ML estimates for materials that may not exist:

| Formula | Functional | Remark | Unrelaxed work of separation [J/m²] |
|---|---|---|---|
| CaTc on amorphous ZrO2 | ML-r2SCAN | a learned potential made the glass | 3.05 |